Properties predicted by machine learning for real and hypothetical materials.

ML-r2SCAN predicts that amorphous Si69Sc18Mg13 oxide (remark: a learned potential made the glass) has a predicted energy gap including band tails of 4.36 eV.
ML-r2SCAN predicts that a single V ↔ Mg site swap in monoclinic Mg4V2O9 (#4) (charge: 0) has a ΔE for site exchange of a nearby atom pair of 1.65 eV.
ML-r²SCAN+rVV10 with HSE06 band edges predicts that a Mo(100) contact on cubic ZnS(110) (remark: this method failed a lab check) has an electron barrier height of 1.19 eV.
ML-r²SCAN+rVV10 with HSE06 band edges predicts that R-3m Ti5Al2C3(0001) on Fd-3m Lu2Ti2O7(100) (remark: this method failed a lab check) has an electron barrier height of 0.48 eV.
an ML model of a dielectric-dependent hybrid + SOC gives the β-Al1.5In0.25Ga0.25O3/β-In0.25Al0.75GaO3 interface, coherently strained to (001)-oriented β-Al0.25Ga1.75O3 (remark: this method failed a lab check) a valence band offset ΔE_v (positive if lower in β-Al0.75In0.25GaO3) of -0.26 eV.
ML-r²SCAN+rVV10 gives monoclinic Dy3Ag2P4 (#12) an ω_p of 2.72 eV.
ML-r²SCAN+rVV10 gives InAs3O9 (R-3m) a m_h* of 3.8 mₑ.
ML-r²SCAN+rVV10 gives monolayer PtS2 on Zn(0001) a rigid work of separation of 0.58 J/m2.
ML-r²SCAN+rVV10 predicts that the Au_Rb–Rb_Au double antisite in tetragonal Rb2AuCl (#123) (charge: 0) has a ΔE for site exchange of a nearby atom pair of 2.11 eV.
ML-r²SCAN+rVV10 predicts that amorphous Ga0.55Sn0.45Ox (remark: a learned potential made the glass) has an E of 130 GPa.
ML-r²SCAN+rVV10 gives amorphous Te0.6Y0.16Ti0.15Pb0.09Ox (remark: a learned potential made the glass) a density of 5.51 g/cm^3.
ML-r²SCAN0 predicts that triclinic LuBi(BO3)2 (#2) (remark: without LO-TO splitting) has a highest optical phonon frequency at Γ of 1363 1/cm.
ML-r²SCAN with HSE06 band edges gives an Al-for-Zn substitution (Al_Zn) in tetragonal MgZn3Se4 (#121) (remark: further charges may be stable) an ε(+/0) − E_v of 2.66 eV.
ML-r2SCAN gives monoclinic CaPt2Sb2 (#11) an ω_p of 4.05 eV.
ML-r²SCAN+rVV10 predicts that tetragonal CuAuIn2Te4 (#82) has a shear modulus of 17.8 GPa.
ML-r²SCAN+rVV10 predicts that the (110) surface of Cs2PbSnTe4 (P-1) has a surface energy γ of 0.21 J/m2.